# Approximate values from a learned model (not simulated directly)

Sr2NaMoO6 [I4/m] was studied in ML-r²SCAN, where its bulk over shear modulus equals 2.45.